Surrogate-model predictions

| Crystal | Symmetry | System | Theory | Result |
|---|---|---|---|---|
| wurtzite AlN | P63mc | Ga_N substitutional defect directly beside the Ca_Al substitutional defect | ML-estimated HSE06 | association energy for Ca_Al(-1) + Ga_N(-1) → Ca_Al–Ga_N(-2) -0.4 eV |
| HfZrO4 | Pc | first-neighbour pair formed by substitutional Y on the Zr site and I substituting for O, an ordered alloy | ML-HSE06 | charge-conserving binding energy for I_O(+5) + Y_Zr(+1) → I_O–Y_Zr(+6) 1.32 eV |
| bulk hexagonal BN | - | La on B's site next to Si on B's site | ML-predicted HSE06 | binding energy (positive if they attract) (between neutral defects) 0.8 eV |
| diamond | - | complex of a Ga_C substitution and an O_C substitution | estimated HSE06 | neutral-state association energy 5.39 eV |
| zinc-blende InP | - | 1NN complex of one Te atom in place of a host P atom with the P-on-In substitution | surrogate HSE06 | binding energy (positive if they attract) (between neutral defects) 0.77 eV |
| sinoite (Si2N2O) | - | oxygen at a nitrogen site next to a V_O vacancy | ML-estimated HSE06 | association energy for O_N(-1) + v_O(-1) → O_N–v_O(-2) 0.57 eV |
| InGaZnO4 | P2/m | one Ba atom in place of a host Zn atom and a vacancy left by a missing O atom side by side, an ordered alloy | ML-estimated HSE06 | fixed-charge binding energy (q = +2) 0.82 eV |
| 2H-WS2 | P63/mmc | Cl_S-Si_W pair | surrogate HSE06 | binding energy (positive if they attract) (Cl_S(+1) + Si_W(-2) → Cl_S–Si_W(-1)) 1.58 eV |
| α-quartz SiO2 | - | Al on the Si site next to a vacant Si site | estimated HSE06 | binding energy (positive if they attract) (Fermi level at mid-gap) 0.98 eV |
| monoclinic HfO2 | P21/c | Nb_Hf substitution next to a phosphorus atom occupying a hafnium site | estimated HSE06 | binding energy (positive if they attract) (Nb_Hf(+1) + P_Hf(+1) → Nb_Hf–P_Hf(+2)) 0.23 eV |
| 4H-SiC | - | Mg_C-Si_C complex | surrogate HSE06 | binding energy (attraction positive) for Mg_C(-2) + Si_C(0) → Mg_C–Si_C(-2) -0.1 eV |
| wurtzite GaN | - | Nb on the Ga site paired with O in place of one N atom | ML-HSE06 | fixed-charge binding energy (q = +1) 0.29 eV |
| anatase TiO2 | - | interstitial Co next to interstitial Na | ML-estimated HSE06 | binding energy (positive if they attract) (Co_i(+2) + Na_i(+1) → Co_i–Na_i(+3)) -0.18 eV |
| cubic Y2O3 | - | O on Y's site next to W on Y's site | estimated HSE06 | binding energy (positive if they attract) (O_Y(-4) + W_Y(0) → O_Y–W_Y(-4)) 1.89 eV |
| θ-Al2O3 | - | Sr on Al's site next to interstitial N | ML-HSE06 | binding energy (positive if they attract) (Sr_Al(-1) + N_i(0) → Sr_Al–N_i(-1)) 0.28 eV |
| diamond cubic Si | Fd-3m | Na atom at an interstitial site beside a N atom at an interstitial site | ML-HSE06 | binding energy (positive if they attract) (N_i(0) + Na_i(+1) → N_i–Na_i(+1)) 0.6 eV |
| zinc-blende ZnTe | - | complex of substitutional Al on the Zn sublattice and interstitial Cl | ML-predicted HSE06 | binding energy of the 0 complex 0.58 eV |
| zinc-blende ZnS | F-43m | complex of substitutional Ta on the Zn sublattice and an extra, interstitial Fe atom | ML-HSE06 | pair binding energy (Ta_Zn(0) + Fe_i(0) → Ta_Zn–Fe_i(0)) 0.54 eV |
| In0.5Ga0.5As, with In and Ga in alternate (001) planes (the real alloy is mostly random) | - | Ti_Ga-V_Ga pair | ML-estimated HSE06 | binding energy (positive if they attract) (Ti_Ga(+1) + v_Ga(-2) → Ti_Ga–v_Ga(-1)) 0.7 eV |
| antiferrodistortive SrTiO3 | - | 1NN complex of the N-on-O substitution with the Si_Sr substitutional defect | ML-estimated HSE06 | binding energy when E_F lies at mid-gap 0.48 eV |
| zinc-blende GaAs | - | hafnium substituting for gallium next to an extra, interstitial oxygen atom | ML-estimated HSE06 | binding energy of the +1 complex 0.36 eV |
| monoclinic ZrO2 | - | Cd_Zr-O_i complex | ML-HSE06 | binding energy (positive if they attract) (Cd_Zr(-2) + O_i(-2) → Cd_Zr–O_i(-4)) -0.45 eV |
| cubic GaSb | - | Sb vacancy paired with Li substituting for Ga at nearest-neighbour distance | estimated HSE06 | defect-pair binding energy for Li_Ga(-2) + v_Sb(+1) + 2 h⁺ → Li_Ga–v_Sb(+1) 1.11 eV |
| bixbyite In2O3 | Ia-3 | Cu_i-H_i complex | ML-predicted HSE06 | binding energy (positive if they attract) (Cu_i(+1) + H_i(+1) → Cu_i–H_i(+2)) -0.11 eV |
| β-Ga2O3 | - | first-neighbour pair formed by the Sr-on-Ga substitution and Ba on the Ga sublattice | ML-predicted HSE06 | binding energy associated with Ba_Ga(0) + Sr_Ga(-1) → Ba_Ga–Sr_Ga(-1) 0.51 eV |
| germanium | - | interstitial Mn beside Sb on the Ge site | ML-HSE06 | binding energy of the pair in charge state +1 0.1 eV |
| rutile SnO2 | - | Mg at a Sn site next to interstitial K | ML-predicted HSE06 | binding energy (positive if they attract) (Mg_Sn(-2) + K_i(+1) → Mg_Sn–K_i(-1)) 1.35 eV |
| HfSiO4 | I41/amd | K atom occupying a Si site paired with a Ta atom occupying a Hf site | ML-estimated HSE06 | binding energy (attraction positive) for K_Si(-2) + Ta_Hf(+1) → K_Si–Ta_Hf(-1) 1.43 eV |
| alpha-quartz GeO2 | - | nearest-neighbor pair of a nitrogen interstitial and a beryllium interstitial | surrogate HSE06 | charge-conserving binding energy for Be_i(+1) + N_i(-1) → Be_i–N_i(0) 4.07 eV |
| zircon-type ZrSiO4 | - | complex of Nb replacing a Si atom and a Na interstitial | ML-HSE06 | binding energy of the neutral pair 1.48 eV |
| zinc-blende ZnSe | F-43m | complex of substitutional zirconium on the zinc sublattice and a fluorine interstitial | estimated HSE06 | binding energy (positive if they attract) (between neutral defects) 2.39 eV |
| cubic Sc2O3 | - | Ca on Sc's site next to interstitial Be | ML-HSE06 | binding energy (positive if they attract) (between neutral defects) 4.14 eV |